Estimates for ideal, clean interfaces

We ran estimated r2SCAN+rVV10 on Cu(001) on Y-ended YB2(11−21) (aluminium diboride structure) (remark: this method has passed no lab check, and failed one on pairs that react) and found that its ideal work of separation (W_sep) is 2.7 J/m2.
When the cubic YbHg(110)/cubic LaRh2(100) interface is calculated with estimated r2SCAN+rVV10, the separation work is 2.4 J/m2.
When the Heusler Co2FeSi(100)/tetragonal AlGaAs2(112) [zincblende (110)] interface is calculated with estimated r2SCAN+rVV10 (remark: this method failed a lab check: work of separation), the separation work is 2.2 J/m2.
When the B20 PdGa(110)/cubic ScPd3(110) interface is calculated with estimated r2SCAN+rVV10, the separation work is 3.8 J/m2.